ML-r²SCAN+U predicts that FeRhO4 (space group P21/c) has a plasma frequency of 1.1 eV.
ML-DFT-r2SCAN gives nickel zinc germanide (Ni6Zn5Ge) (space group Immm) a plasma frequency of 5.6 eV.
ML-DFT-r2SCAN gives gold magnesium antimonide (Au8MgSb4) (space group P-1) a plasma frequency of 4.3 eV.
ML-DFT-r2SCAN predicts that the La-Al-Zn-Pd compound La3Al3ZnPd2 (space group R3m) has a plasma frequency of 2.8 eV.
ML-DFT-r2SCAN gives MoRh4Pt2 (space group P1) a plasma frequency of 3.8 eV.
ML-DFT-r2SCAN predicts that Th2Ga3Si2 (space group C2/m) has a plasma frequency of 4.0 eV.
ML-r²SCAN+rVV10 gives bismuth indium selenide (Bi2In2Se5) (space group P-3m1) a plasma frequency of 1.7 eV.
ML-DFT-r2SCAN gives the Sc-Zn-Ga-Sn compound Sc8Zn4Ga9Sn27 (space group Cmmm) a plasma energy in r2SCAN of 3.4 eV.
ML-DFT-r2SCAN gives the V-Mn-Ru compound VMn2Ru (space group F-43m) a plasma energy in r2SCAN of 3.5 eV.
ML-DFT-r2SCAN gives BiCNZr3 (space group P-3m1) a plasma frequency of 4.4 eV.
ML-DFT-r2SCAN gives the Sc-Co-Ga compound Sc6Co5Ga (space group C2/c) a plasma frequency of 2.6 eV.
ML-DFT-r2SCAN predicts that P3Sc6SiSr (space group P-6m2) has a plasma frequency of 2.0 eV.
ML-DFT-r2SCAN predicts that Mg15Zn4Ga4Pt15Au2 (space group P-3m1) has a plasma frequency of 5.2 eV.
ML-DFT-r2SCAN gives strontium antimonide (SrSb) (space group Cmcm) a plasma frequency of 2.4 eV.
ML-DFT-r2SCAN predicts that zirconium nitride (Zr3N2) (space group R-3m) has a plasma frequency of 3.3 eV.
ML-DFT-r2SCAN predicts that Er8Os5Cu3 (space group Pm-3m) has a plasma frequency of 4.4 eV.
ML-DFT-r2SCAN predicts that silver germanide (Ag5Ge3) (space group Cm) has a plasma frequency of 5.3 eV.
ML-DFT-r2SCAN predicts that Ba2Cu3O6 (space group Fmmm) has a plasma frequency of 1.2 eV.
ML-DFT-r2SCAN predicts that AlBiC2Zr4 (space group P-6m2) has a plasma frequency of 4.3 eV.
ML-DFT-r2SCAN gives the La-Mg-In compound LaMg3In2 (space group C2/m) a plasma frequency of 3.0 eV.
ML-DFT-r2SCAN gives Ti2Co2Zn (space group P4/mbm) a plasma frequency of 2.8 eV.
ML-DFT-r2SCAN predicts that Fe2Ir6Pd7Pt (space group Pmma) has a plasma frequency of 3.7 eV.
ML-DFT-r2SCAN gives molybdenum telluride (Mo4Te) (space group Fdd2) a plasma frequency of 3.7 eV.
ML-DFT-r2SCAN gives the Y-Hf-In compound YHfIn (space group P21/m) a plasma frequency of 2.4 eV.
ML-DFT-r2SCAN predicts that Cr4Ga3Si3Pt2 (space group P-3) has a plasma frequency of 2.1 eV.
ML-DFT-r2SCAN predicts that the Pd-Ga-Al compound Pd5GaAl2 (space group Pbam) has a plasma frequency of 4.2 eV.
ML-r²SCAN+rVV10 predicts that the Cs-Ga-Bi compound CsGaBi (space group Pnma) has a plasma frequency of 2.4 eV.
ML-DFT-r2SCAN gives the Pd-Ir compound Pd3Ir2 (space group P21/m) a plasma frequency of 5.2 eV.
ML-DFT-r2SCAN predicts that the Sc-Co-Al-Sn compound Sc3CoAl3Sn2 (space group P-62m) has a plasma frequency of 2.8 eV.
ML-DFT-r2SCAN gives the La-Mg-Zn-Cu compound La17MgZn16Cu21 (space group Pmm2) a plasma frequency of 2.8 eV.
ML-DFT-r2SCAN predicts that Cu2IrPa2Pt6W4 (space group P-42m) has a plasma frequency of 3.2 eV.
ML-DFT-r2SCAN predicts that the Ta-Fe-Mo-Ir compound Ta8Fe7MoIr2 (space group Cmmm) has a plasma frequency of 3.5 eV.